Estimates for ideal, clean interfaces

Cmcm YSi(010) on Pnnm NiSb2(101); surrogate r2SCAN+rVV10; work of separation 1.91 J/m²
PrMg₂(110) [Fd3̄m]/CuGaS₂(110) [I4̄2d]; surrogate r2SCAN+rVV10 (remark: this method failed a lab check: work of separation); work of separation 1.96 J/m²
LaSb(100) [Fm3̄m]/Te(101̄0) [P3₁21]; surrogate r2SCAN+rVV10 (remark: this method failed a lab check: work of separation); work of separation 0.69 J/m²
YIr₂(110) [Fd3̄m]/BaAg₅(112̄1) [P6/mmm]; surrogate r2SCAN+rVV10; work of separation 2.57 J/m²
P63/mmc Re(10-10) on I4/mcm Hf2Ge(112); surrogate r2SCAN+rVV10; work of separation 4.63 J/m²
Sb(0001) on Li3PO4(110) (lithiophosphate structure); surrogate r2SCAN+rVV10 (remark: this method failed a lab check: a work of adhesion's change between two substrates); work of separation 0.24 J/m²
Pm-3m SrZrO3(100) on P42/ncm AuI(001); surrogate r2SCAN+rVV10; work of separation 0.42 J/m²
TbAs(100) [Fm3̄m]/SrO(100) [Fm3̄m]; surrogate r2SCAN+rVV10 (remark: this method failed a lab check: work of separation); work of separation 0.63 J/m²
ZrN(100) [Fm3̄m]/TmIn₃(100) [Pm3̄m]; surrogate r2SCAN+rVV10; work of separation 2.2 J/m²
Fm-3m PtIn2(110) on P63/mcm Ti5Si3(10-10); surrogate r2SCAN+rVV10; work of separation 3 J/m²
CaSe(100) [Fm3̄m]/SiC₂N₄(100) [Pn3̄m]; surrogate r2SCAN+rVV10; work of separation 0.79 J/m²
TiSi(110) [Pnma]/HgCdO₂(100) [C2/m]; surrogate r2SCAN+rVV10 (remark: this method failed a lab check: work of separation); work of separation 2.51 J/m²
Cd(0001) on AlN(11−20) (wurtzite structure); surrogate r2SCAN+rVV10 (remark: this method failed its lab check); work of separation 0.85 J/m²
Mo₃Ge(100) [Pm3̄n]/Mo₅Si₃(100) [I4/mcm]; surrogate r2SCAN+rVV10; work of separation 4.45 J/m²
AuSn(101̄1) [P6₃/mmc]/SrZrO₃(110) [Pm3̄m]; surrogate r2SCAN+rVV10 (remark: this method failed a lab check: work of separation); work of separation 0.88 J/m²
Pnma Ni3B(011) on Pbcn MgNb2O6(110); surrogate r2SCAN+rVV10 (remark: this method failed a lab check: work of separation); work of separation 1.66 J/m²
IrO₂(110) [P4₂/mnm]/VP(101̄0) [P6₃/mmc]; surrogate r2SCAN+rVV10; work of separation 3.15 J/m²
Fm-3m Pb(100) on P-1 CaGe2O5(100); surrogate r2SCAN+rVV10 (remark: this method failed a lab check: work of separation); work of separation 0.47 J/m²
P63/mmc Ta2GaC(0001) on P-62m Pd2Si(0001); surrogate r2SCAN+rVV10; work of separation 4.59 J/m²
TaSi₂(0001) [P6₄22]/GeTe(110) [Fm3̄m]; surrogate r2SCAN+rVV10 (remark: this method failed a lab check: work of separation); work of separation 1.67 J/m²
Pm-3m LaPd3(100) on C2/m NbSb2(20-1); surrogate r2SCAN+rVV10; work of separation 2.51 J/m²
La₂Hf₂O₇(110) [Fd3̄m]/DyNiSb(110) [F4̄3m]; surrogate r2SCAN+rVV10; work of separation 0.98 J/m²
Co₂Al₉(101) [P2₁/c]/TaBO₄(100) [I4₁/amd]; surrogate r2SCAN+rVV10 (remark: this method failed a lab check: work of separation); work of separation 1.71 J/m²
Mg(101̄1) [P6₃/mmc]/BaAg₂(112) [Imma]; surrogate r2SCAN+rVV10; work of separation 1.33 J/m²